Neural-network predictions for possibly hypothetical materials (not first-principles results)

When F₄LiLu (P3) is calculated with ML-r2SCAN meta-GGA, the static dielectric constant is 9.

When bilayer Co(OH)2 is calculated with ML-r²SCAN+rVV10 (remark: this method failed a lab check), the work of separation is 0.62 J/m^2.

We ran ML-HSE06 hybrid DFT on F₂Zn (R3c) and found that its estimated energy gap is 6.1 eV.

We ran ML-r2SCAN meta-GGA on N₃SrW (P1) and found that its high-frequency dielectric constant ε∞ is 7.3.